Estimates, from a fitted model

# ML-estimated elastic constant C44 [GPa]; ML-estimated polycrystalline bulk modulus [GPa]; ML-estimated enthalpy of formation [eV atom⁻¹]; ML-estimated indentation hardness [HV]; ML-estimated Young's modulus [GPa]
CaFe2 [Fd-3m], 39 79 0.07 426 90
Zn0.99Mn0.01O2H2, 12 37.7 -1.4 226 43